* amorphous Ge17As6S62Se15: ML-r2SCAN+D3 (remark: a learned potential made the glass) formation energy per atom (ΔE_f) -0.11 eV/atom
* a-Ga5Si8Te87: ML-r2SCAN+D3 (remark: a learned potential made the glass) formation energy per atom (ΔE_f) 0.05 eV/atom
* amorphous Al71Ge27Np2 oxynitride with 37% N: ML-r²SCAN (remark: a learned potential made the glass) formation energy per atom (ΔE_f) -2.13 eV/atom
* amorphous 64.7MgO·15.6La2O3·19.7TiO2: ML-r²SCAN (remark: a learned potential made the glass) formation energy per atom (ΔE_f) -3.10 eV/atom
* amorphous 27.9Al2O3·52.9SiO2·19.1Y2O3: ML-r²SCAN (remark: a learned potential made the glass) formation energy per atom (ΔE_f) -3.23 eV/atom
* a-Ga43Sb8Se49: ML-r2SCAN+D3 (remark: a learned potential made the glass) formation energy per atom (ΔE_f) -0.52 eV/atom
* amorphous Si35Y33Mg32 oxide: ML-r²SCAN (remark: a learned potential made the glass) formation energy per atom (ΔE_f) -3.25 eV/atom
* amorphous 62.1SiO2·22.8Al2O3·15.2Ta2O5: ML-r²SCAN (remark: a learned potential made the glass) formation energy per atom (ΔE_f) -2.96 eV/atom